Surrogate-model predictions for known or invented materials.

With ML-DFT-PBEsol, we obtain for monoclinic CaMn$_7$N$_{38}$Zr$_{30}$ (C2/m) an energy of formation of -1.6 eV/atom. Calculations on trigonal Ga$_2$Ni$_6$O$_9$ (P$\bar{3}$1m) with ML-r²SCAN+U yield an energy of formation of -1.5 eV/atom. Calculations on tetragonal Cu$_8$NaO$_{16}$Sr$_7$ (I4/mmm) with ML-r²SCAN+U yield an energy of formation of -1.9 eV/atom. Calculations on tetragonal Cu$_2$Ge$_8$Mn$_7$O$_{18}$ (I$\bar{4}$2d) with ML-r²SCAN+U yield an energy of formation of -1.6 eV/atom. With ML-DFT-r2SCAN, we obtain for Nb13V3IrRh2W (Cmmm) an energy of formation of -0.2 eV/atom. With ML-DFT-r2SCAN, we obtain for monoclinic Bi$_4$InKTe$_{10}$Zn$_2$ (P2$_1$) an energy of formation of -0.4 eV/atom. With ML-r²SCAN+rVV10, we obtain for tetragonal BaSc$_5$Se$_{12}$SrY$_5$ (P$\bar{4}$2m) an energy of formation of -2.0 eV/atom. Calculations on orthorhombic BiLiO$_4$Pb$_2$ (Pmmn) with ML-r²SCAN+rVV10 yield an energy of formation of -1.4 eV/atom.